{"compound": "NaAlSn2O6", "space_group": "C2/c", "method": "ML-r²SCAN", "hole mass [m_e]": 4.2}
{"compound": "K2HgCl4", "space_group": "C2/m", "method": "ML-r2SCAN+rVV10", "hole mass [m_e]": 2.58}
{"compound": "FrLi5(ErO3)2", "space_group": "C2/c", "method": "ML-r²SCAN", "hole mass [m_e]": 2.76}
{"compound": "CsYVCl6", "space_group": "P312", "method": "ML-r2SCAN+U+rVV10", "hole mass [m_e]": 46}
{"compound": "K2PoF6", "space_group": "Fm-3m", "method": "ML-r²SCAN", "hole mass [m_e]": 4.5}
{"compound": "ScSnF5", "space_group": "Immm", "method": "ML-r²SCAN", "hole mass [m_e]": 1.39}
{"compound": "C6H16N2O7Cr2Cu", "space_group": "P-1", "method": "ML-r2SCAN+rVV10", "hole mass [m_e]": 27.6}
{"compound": "Sb4SnTe7", "space_group": "P6_3", "method": "ML-r2SCAN+rVV10", "hole mass [m_e]": 0.241}
{"compound": "Sr24Bi7As24P", "space_group": "Pmc2_1", "method": "ML-r2SCAN+rVV10", "hole mass [m_e]": 0.95}
{"compound": "Mg4FeSi2S7", "space_group": "P1", "method": "ML-r²SCAN", "hole mass [m_e]": 9.2}
{"compound": "SrY8Sn2Sb4Te7S14", "space_group": "C2/c", "method": "ML-r2SCAN+rVV10", "hole mass [m_e]": 0.89}
{"compound": "Ra4Sb4Se11", "space_group": "Pnnm", "method": "ML-r2SCAN+rVV10", "hole mass [m_e]": 1.48}
{"compound": "Mg5Te4Se", "space_group": "P3m1", "method": "ML-r2SCAN+rVV10", "hole mass [m_e]": 1.16}
{"compound": "Li3SmAt6", "space_group": "C2/m", "method": "ML-r2SCAN+rVV10", "hole mass [m_e]": 0.94}
{"compound": "K3CeAc3S8", "space_group": "R-3m", "method": "ML-r2SCAN+rVV10", "hole mass [m_e]": 2.44}
{"compound": "ZnInGaTe4", "space_group": "I-4", "method": "ML-r2SCAN+rVV10", "hole mass [m_e]": 0.49}